Read every value below as a machine-learned estimate of what the stated method would give, not as a calculation or measurement. Some random noise has been added.

For the neutral binding energy (referenced to the two isolated neutral defects, positive if pairing is favoured) for an extra H atom on the monolayer taken up by the V_Mo defect in MoTe2 monolayer, the surrogate hybrid DFT (HSE06) value is 1.1 eV.
Modelling Ti on B's site next to interstitial Ni in cubic BAs (F-43m) with surrogate hybrid DFT (HSE06), one finds that the pair binding energy for neutral defects (positive = bound) is 1.5 eV.
Question: For C incorporated on the O sublattice neighboring Ge incorporated on the Sn sublattice in rutile tin(IV) oxide, what is the binding energy (positive if they attract) (between neutral defects) in surrogate hybrid DFT (HSE06)? Answer: 0.04 eV.
In the case of the (Cl$_{As}$–V$_{As}$) defect complex in cubic boron monoarsenide (F$\bar{4}$3m), the pair binding energy for neutral pair from neutral constituents (positive = bound) from surrogate hybrid DFT (HSE06) is about 1.77 eV.
The binding energy for neutral pair from neutral constituents (> 0 is attractive) that surrogate hybrid DFT (HSE06) assigns to Ag on a lattice site paired with Li on a lattice site in C (#227) is 6.8 eV.
